Predictions of a model fitted to DFT for materials that may not exist (not simulated directly)

[ML-r2SCAN] GaPdSbO6 [P312], temperature: 300: isotropic average of the lattice thermal conductivity tensor at 300 K without isotopic disorder (phonon Boltzmann equation, r2SCAN meta-GGA) = 21.9 W/m-K
[ML-r²SCAN+rVV10] Ag2CuTaTe4 [P-42m] (remark: without LO-TO splitting): maximum zone-center phonon frequency (no LO-TO splitting) = 216 cm⁻¹
[ML-r²SCAN+rVV10] amorphous Si86Hf10Ti4 oxynitride with 50% N (remark: a learned potential made the glass): E-modulus = 156 GPa
[ML-r²SCAN0] Sr4N2IF [R-3m]: estimated energy band gap = 3.79 eV
[ML-r2SCAN] HgIrTi₂ [No. 99]: elastic shear modulus = 58 GPa
[ML-r2SCAN] Ca₂Eu₂NPb₂ [No. 141], Va_N× defect, μ_N at the N-rich limit: defect formation energy = 2.46 eV
[ML-r²SCAN+rVV10] bilayer NbPdTe5 (remark: this method failed a lab check): work of separation = 0.357 J m-2
[ML-r2SCAN] glassy In₀.₇₄Hf₀.₁₄Zn₀.₀₇Sn₀.₀₅Ox (remark: a learned potential made the glass): total dielectric constant (electronic + ionic) = 16.8
[ML-r2SCAN] Sc₂Pt/ZnS (110) metal-semiconductor junction: γ_int = -0.97 J m-2
[ML-r²SCAN+rVV10] glassy Te₀.₄₇As₀.₃₃Ge₀.₂ (remark: a learned potential made the glass): E-modulus = 22.4 GPa
[ML-r²SCAN+rVV10] CaTh4Ta7As13O52 [P-1], As and Ta on each other's sites, charge: 0: energy cost of swapping two nearby atoms = 1.94 eV
[ML-r²SCAN+rVV10] glassy zinc sodium oxynitride (Zn₀.₈₉Na₀.₁₁O₀.₂₉₁N₀.₄₃₆) (remark: a learned potential made the glass): E-modulus = 81 GPa